Cd0.5Zn0.5S/Ga0.5In0.5P heterojunction, pseudomorphic on InP(001) / ML-HSE06 with spin–orbit coupling (remark: this method failed a lab check) / electron barrier from the first layer into the second: 0.13 eV